Estimates from a network trained on simulations for materials that may not exist:

ML-HSE gives cubic TiFeIrAl (100) (space group F$\bar{4}$3m) (from the bulk band edges) an ionization energy of 4.0 eV. ML-r²SCAN predicts that triclinic K$_{3}$Ho(PO$_{4}$)$_{2}$ (11$\bar{1}$) (space group P$\bar{1}$) (from the bulk band edges) (remark: 4f levels left out) has an ionization energy of 5.3 eV.